Rough figures, taken from calculations and perturbed at random.

This section concerns the indium dopant replacing silicon at film site 11, next to 7 Ti and 2 Si atoms, in sample 7 of an amorphous Ti0.50Si0.50 contact to silicon, whose shift of the electron barrier in approximate r2SCAN (VASP, relaxed, spin orbit: False) is -0.05 eV.
Checked the approximate HSE06 hybrid DFT binding energy (positive if they attract) (between neutral defects) for the (F_{O}–V_{O}) defect complex in bixbyite indium oxide (Ia-3) and got about 0.1 eV.
If you need the transition level above valence band (0/-1) for Lu on Hf's site next to Sr on Hf's site in monoclinic HfO2 (P21/c) (remark: the host may rearrange around Lu_Hf–Sr_Hf(0); the host may rearrange around Lu_Hf–Sr_Hf(-1)), approximate PBE0 gives 0.6 eV.
In this work, the segregation energy from the bulk for the Ge-site C impurity in an a-Ti0.50(Si,Ge)0.50 film contacting Si0.5Ge0.5 (site 1 of sample 13, coordination shell of 5 Ti and 1 Ge) at the approximate r2SCAN (Ansatz, on VASP's structure) level is -0.8 eV.
The short answer is that the approximate r2SCAN (VASP, relaxed) shift of the electron barrier for Ga-doped a-Ti0.50Si0.50/Si contact sample 3 (dopant on Si site 4, layer 1, coordination: 4 Ti + 4 Si) is 0.05 eV.
The approximate r2SCAN+rVV10 with HSE06 band edges valence offset (film less substrate) for cubic CeO2(110)/α-Li3N(10-10) is about -2.34 eV.
According to approximate HSE06 hybrid DFT, the binding energy (positive if they attract) (between neutral defects) for the (Li_{Ga}–Li_{Ga}) defect complex in beta-gallium oxide equals about 2.0 eV.
